A fitted model's guesses for materials that may not exist (not first-principles results).

[ML-r2SCAN with hybrid band edges] a-GaTaO4/Si3Ge insulator-semiconductor interface (remark: a learned potential made the glass; this method failed a lab check): electron barrier = 1.0 eV
[ML-r2SCAN with hybrid band edges] a-Hf0.6Sc0.4O1.31N0.33/ML WSe2 insulator-semiconductor interface (remark: a learned potential made the glass; this method failed a lab check): electron barrier = 1.6 eV
[ML-r2SCAN with hybrid band edges] a-Y0.8Sr0.2O1.4/GaN insulator-semiconductor interface (remark: a learned potential made the glass; this method failed a lab check): electron barrier = 1.4 eV
[ML-r2SCAN with hybrid band edges] a-LaO1.29N0.14/ML WS2 insulator-semiconductor interface (remark: a learned potential made the glass; this method failed a lab check): electron barrier = 2.8 eV